Machine-learning estimates, not calculations

low quartz (SiO2), Cu substituting for Si next to Na at a Si site
functional: ML-HSE06
complex binding energy for total charge -1: 2.59 eV

zinc-blende SiGe [F-43m], Cd at a Ge site paired with substitutional Pd on the Si sublattice, an ordered alloy
functional: surrogate HSE06
charge-conserving binding energy for Cd_Ge(-2) + Pd_Si(0) → Cd_Ge–Pd_Si(-2): 0.48 eV

GeO2 [P3121], P migration by the interstitial mechanism, α-quartz, charge +3
functional: surrogate HSE06
migration barrier: 1.71 eV

zinc-blende InP [F-43m], complex of silver on the indium site and a silicon atom occupying an indium site
functional: estimated HSE06
binding energy associated with Ag_In(0) + Si_In(+1) → Ag_In–Si_In(+1): 0.25 eV

Ru, W_Ru–V_Ru pair, hcp
functional: estimated r2SCAN
long-range migration barrier: 2.45 eV

cubic BN, magnesium atom occupying a boron site beside a carbon atom occupying a nitrogen site
functional: surrogate HSE06
binding energy of the +3 complex: 1.68 eV

wurtzite GaN, chlorine atom occupying a nitrogen site next to indium replacing a gallium atom
functional: ML-predicted HSE06
neutral binding energy: 0.25 eV

ZnS [F-43m], mobile interstitial Be [0], zinc-blende
functional: ML-estimated HSE06
diffusion barrier: 0.87 eV

diamond, Sb on interstitial sites with charge -1
functional: ML-r2SCAN
rate-limiting migration barrier: 5.99 eV

zinc-blende GaAs, Se-on-As substitution as a nearest neighbour of Ba occupying one Ga site
functional: ML-predicted HSE06
binding energy evaluated at the valence band's top: 0.25 eV

wurtzite AlN, Ga_N-Mn_Al pair
functional: ML-predicted HSE06
remark: shallow levels aren't counted
-1/-2 thermodynamic level below the CBM: 1.2 eV

θ-Al2O3, complex of a F_O substitution and a K_i interstitial
functional: ML-estimated HSE06
remark: shallow levels aren't counted
transition level above valence band (+2/0): 5.15 eV

monoclinic HfO2, Te replacing an O atom next to Ti on the Hf site
functional: estimated HSE06
pair binding energy at total charge +4: 1.52 eV

4H-SiC, 1NN complex of the Cl_C substitutional defect with O on the C sublattice
functional: ML-HSE06
remark: shallow levels aren't counted
+1/0 level below the conduction band minimum: 0.58 eV

wurtzite BeO, N_O-Na_i complex
functional: ML-predicted HSE06
remark: shallow levels aren't counted
E(0/-2) − E_VBM: 9.12 eV

In0.5Ga0.5As, with In and Ga in alternate (001) planes (the real alloy is mostly random), Ge on In's site next to interstitial C
functional: ML-estimated HSE06
pair binding energy at total charge +1: 0.43 eV

zinc-blende ZnTe, S_Te-Co_i complex
functional: ML-HSE06
binding energy (positive if they attract) (S_Te(0) + Co_i(-1) → S_Te–Co_i(-1)): 0.3 eV

zinc-blende ZnSe, Ga on Zn's site next to Te on Se's site
functional: ML-HSE06
binding energy (positive if they attract) (between neutral defects): 0.19 eV

zinc-blende GaSb [F-43m], complex of the V_Sb defect and one Li atom in an interstitial position at nearest-neighbour separation
functional: ML-HSE06
binding energy with pair and constituents neutral: 1.26 eV

β-Ga2O3, substitutional Sn on the Ga site next to Sr occupying one Ga site
functional: surrogate HSE06
remark: shallow levels aren't counted
transition level below conduction band (+1/0): 3.56 eV

rutile SnO2 [P42/mnm], Y at a Sn site beside B substituting for Sn
functional: surrogate HSE06
binding energy (positive if they attract) (B_Sn(0) + Y_Sn(0) → B_Sn–Y_Sn(0)): 1.45 eV

2H-MoS2 [P63/mmc], nearest-neighbour configuration of the W-on-Mo substitution and one Ga atom in place of a host S atom
functional: ML-estimated HSE06
pair binding energy at total charge -1: 0.03 eV

bixbyite In2O3, nearest-neighbor pair of I at an O site and an Al atom occupying an In site
functional: ML-estimated HSE06
remark: shallow levels aren't counted
E(+5/+3) − E_VBM: 0.14 eV

silicon, Na atom at an interstitial site beside N substituting for Si
functional: ML-estimated HSE06
binding energy in the neutral charge state: 1.38 eV

monoclinic ZrO2, Mg_Zr-Ni_Zr complex
functional: surrogate HSE06
remark: shallow levels aren't counted
-2/-3 charge-state transition energy above the VBM: 2.07 eV

A-type La2O3, tellurium in place of one oxygen atom beside carbon replacing an oxygen atom
functional: estimated HSE06
binding energy associated with C_O(+6) + Te_O(0) → C_O–Te_O(+6): 1.6 eV

cubic Sc2O3 [Ia-3], V_O-C_i complex
functional: ML-HSE06
binding energy (positive if they attract) (v_O(+2) + C_i(+2) → v_O–C_i(+4)): 0.12 eV

GaP [F-43m], diffusing N interstitials with charge -3, zinc-blende
functional: ML-predicted r2SCAN
hopping barrier for long-range diffusion: 1.52 eV

Hf0.5Zr0.5O2 in hafnia's polar orthorhombic form, with Hf and Zr in alternate (001) planes, extra Li atom between lattice sites in the first coordination shell of the C-on-O substitution
functional: ML-HSE06
energy gain upon C_O(-2) + Li_i(-1) → C_O–Li_i(-3): 0.14 eV

sinoite (Si2N2O), nearest-neighbour configuration of a single N atom replacing O and the As-on-N substitution
functional: surrogate HSE06
binding energy at E_F = mid-gap: 0.03 eV

fluorite CaF2, vacancy on the Ca sublattice paired with Sb substituting for Ca at nearest-neighbour distance
functional: ML-predicted HSE06
association energy for Sb_Ca(-1) + v_Ca(-2) → Sb_Ca–v_Ca(-3): -0.47 eV

LiTaO3, vacancy-mediated As_O (V_O partner) [+1], rhombohedral
functional: ML-predicted r2SCAN
long-range migration barrier: 2.43 eV